Estimates from a network trained on simulations for real and hypothetical materials (not simulated directly).

Within ML-r2SCAN, Ta6CPt [I4/mmm] is found to have a DOS at E_F of 0.6 per eV per atom.
Within ML-r2SCAN, LaPdAg4 [No. 216] is found to have an average interband ε₂ between 800 and 2500 nm of 38.
Within ML-r2SCAN, MgSc2Zr2N5 [I4/mmm] is found to have an ε_2 at 2 eV excluding the intraband (Drude) term of 0.62.
Ce3Pd20Si6 [No. 225] was studied in ML-r2SCAN, where its abs. cross section per particle volume (small sphere in water, 700–1350 nm) equals 5.5 μm²/μm³.